Surrogate-model predictions for known or invented materials

Task: estimate the ML-r²SCAN result for Gd11Pt4 (P42/mnm).
Answer: shear modulus of elasticity 22.2 GPa

Q: What does ML-r²SCAN with HSE06 band edges give for Cl on O's site in ZnZrNb2O8 (P2) (remark: further charges may be stable)?
A: The (0/1−) thermodynamic transition level above the valence band edge is 4.13 eV.

Q: What does ML-r²SCAN give for ScH6As4 (I4/mmm)?
A: The Drude plasma frequency is 3.09 eV.

Q: What does ML-r²SCAN give for RbS2N7O6 (P-1)?
A: The effective mass of electrons is 18.7 m_e.

Q: What does ML-r²SCAN+rVV10 give for NH<sub>4</sub>Be<sub>2</sub>(AlO<sub>3</sub>)F<sub>2</sub> (R3, no. 146) (remark: without LO-TO splitting)?
A: The top zone-centre optical mode is 3459 1/cm.

Q: What does ML-r²SCAN with HSE06 band edges give for ReB<sub>2</sub> deposited on ZnO(10-10) (remark: this method failed a lab check)?
A: The electron injection barrier is -0.24 eV.

Task: estimate the ML-r²SCAN result for Nb<sub>2</sub>AsIr<sub>5</sub>B<sub>2</sub> (P4/mbm, no. 127).
Answer: incompressibility 291 GPa

Q: What does ML-r²SCAN give for ordered Na<sub>2.5</sub>Li<sub>0.5</sub>O<sub>5</sub>S (C2, no. 5)?
A: The shear modulus of elasticity is 19.1 GPa.

Q: What does ML-r²SCAN give for BaZn<sub>2</sub>O<sub>3</sub> (Imm2, no. 44)?
A: The high-frequency relative permittivity is 4.21.

Q: What does ML-r²SCAN+rVV10 with HSE06 band edges give for NaLuO<sub>2</sub>(10-14) [R-3m] covered by CaF<sub>2</sub>(111)?
A: The valence-band edge of CaF<sub>2</sub> above that of NaLuO<sub>2</sub> is -3.61 eV.

Task: estimate the ML-r²SCAN result for Hf<sub>2</sub>Se<sub>3</sub> (100) (Fddd, no. 70).
Answer: surface energy γ 0.49 J/m^2

Task: estimate the ML-r²SCAN result for K2Re9Ag4Se18 (P-1).
Answer: static ε<sub>r</sub> 13.8